Properties predicted by machine learning for possibly hypothetical materials:

[ML-r²SCAN] Ba7F12Cl2 in P-6, no. 174: effective mass of a hole (m*_h) = 10.0 mₑ
[an ML model of the study of adsorption in HSE06+D4 (starting from r2SCAN's structures)] FAu2Sn3 in C2/m, (001) surface: adsorption energy of sulfur from HSE06 with the D4 dispersion correction = -0.31 eV
[ML-r2SCAN+rVV10] α-AlAsO4 (0001)/tetragonal InGaP2 (100) [zincblende (110)] stack (remark: this method failed a lab check): work of separation (WoS) = 0.83 J m-2
[ML-r²SCAN] molybdenum magnesium vanadium oxide MoMgVO4 in Cmcm, no. 63: shear modulus G = 64 GPa
[ML-r²SCAN] amorphous iron-molybdenum-silicon-boron alloy (80 at.% Fe, 2 at.% Mo, 12 at.% Si and 6 at.% B) (remark: a learned potential made the glass): density ρ = 7.24 g/cm³
[ML-HSE06+SOC] GaAs1−xSbx (x = 0.8125)/InP1−xSbx (x = 0.5625) interface, coherently strained to (001)-oriented In0.375Al0.625As (remark: this method failed a lab check): VBM of GaAs0.1875Sb0.8125 relative to InP0.4375Sb0.5625 = 0.08 eV
[an ML model of a dielectric-dependent hybrid+SOC] LaGaxSc1−xO3 (x = 0.75)/KTaxSb1−xO3 (x = 0.25) interface, coherently strained to (001)-oriented SrHf0.5Ti0.5O3 (remark: this method failed a lab check): VBM of LaGa0.75Sc0.25O3 relative to KTa0.25Sb0.75O3 = 0.37 eV
[ML-r²SCAN] GaAlO3 in R-3, (11-23) surface: E_ads(Cl) from r2SCAN = 0.09 eV
[ML-HSE] potassium niobium oxide KNb3O8 in Cmcm, no. 63: estimated energy gap = 4.15 eV
[ML-r²SCAN] hafnium nickel arsenide HfNiAs in P-6m2, no. 187: ω_p = 4.58 eV
[ML-HSE06 with spin-orbit coupling where it matters, over all directions] tungsten chromium silicide WCr11Si24 in F222, no. 22: average electron effective mass = 1.10 mₑ
[ML-r2SCAN+rVV10] yttrium zirconium cobalt boride YZrCo6B4 in P6/mmm, no. 191, (30-31) facet: surface energy σ = 2.95 J m-2
[ML-r2SCAN+rVV10] CsBa2NaLa2Br12 in I4/m: average electron effective mass = 26.9 mₑ
[an ML model of a dielectric-dependent hybrid+SOC] LaxBi1−xInO3 (x = 0.5)/Ba0.5Sr0.5Zr0.25Ti0.75O3 interface, coherently strained to (001)-oriented KTaO3 (remark: this method failed a lab check): VBM of La0.5Bi0.5InO3 relative to Ba0.5Sr0.5Zr0.25Ti0.75O3 = 0.74 eV
[ML-r²SCAN] (110)-oriented intermetallic W4Ir5 surface in I4/mmm, no. 139: r2SCAN-calculated adsorption energy E_ads for NH3 = -1.24 eV
[ML-HSE06+SOC] Al0.6875Ga0.3125As0.5625Sb0.4375/In0.6875Al0.25Ga0.0625As interface, coherently strained to (001)-oriented InP (remark: this method failed a lab check): VBM of Al0.6875Ga0.3125As0.5625Sb0.4375 relative to In0.6875Al0.25Ga0.0625As = 0.16 eV
[ML-r²SCAN] lutetium niobium oxide LuNbO4 in I41/amd, no. 141, (100) facet: IP = 7.74 eV
[ML-HSE] copper magnesium gallium sulfide CuMg2GaS4 in I-42m, no. 121, (001) facet, from the bulk band edges: IP = 7.05 eV
[ML-r²SCAN] CuPt on amorphous ZrO2 (remark: a learned potential made the glass; this method failed a lab check): Φ_m,eff = 4.75 eV
[ML-r2SCAN+rVV10] chrysene (C18H12), (11-1) facet: IP = 5.11 eV
[ML-r2SCAN+rVV10 with HSE06 band edges] film of Bi (0001) on Hf-terminated SrHfO3 (101): barrier height Φ_Bn = 3.20 eV
[ML-r²SCAN] crystalline ZrC on amorphous Al2O3 (remark: a learned potential made the glass): unrelaxed work of separation = 1.63 J m-2
[ML-r²SCAN] calcium dysprosium oxide Ca4DyO5 in R-3m, no. 166 (remark: 4f levels left out): estimated energy gap = 0.00 eV
[ML-r2SCAN+rVV10 with HSE06 band edges] trigonal CaZn2As2 (0001)/tetragonal CsAuCl3 (001): VBM of CaZn2As2 relative to CsAuCl3 = 0.97 eV